Surrogate-model predictions (not first-principles results)

When amorphous Si47La45Ti8 oxide is calculated with ML-HSE06 hybrid DFT (remark: a learned potential made the glass), the estimated Eg (with band tails) is 5.09 eV.
We ran ML-HSE06 hybrid DFT on amorphous As24Ga23Te53 (remark: a learned potential made the glass) and found that its estimated bandgap without tail states is 1.50 eV.
We ran ML-HSE06 hybrid DFT on amorphous Ge41Si22As6S31 (remark: a learned potential made the glass) and found that its estimated bandgap without tail states is 1.81 eV.
We ran ML-r2SCAN meta-GGA on amorphous Si0.63Ti0.33La0.04O1.205N0.517 (remark: a learned potential made the glass) and found that its estimated Eg (with band tails) is 2.03 eV.
When amorphous Sb36Ge9S55 is calculated with ML-HSE06 hybrid DFT (remark: a learned potential made the glass), the estimated bandgap without tail states is 2.22 eV.
We ran ML-HSE06 hybrid DFT on amorphous Ge35As12Si11Se42 (remark: a learned potential made the glass) and found that its estimated bandgap without tail states is 1.83 eV.
We ran ML-r2SCAN meta-GGA on amorphous Si0.82Al0.18O1.206N0.469 (remark: a learned potential made the glass) and found that its estimated Eg (with band tails) is 3.92 eV.
We ran ML-r2SCAN meta-GGA on amorphous Si58Al39Mg3 oxide (remark: a learned potential made the glass) and found that its estimated Eg (with band tails) is 4.62 eV.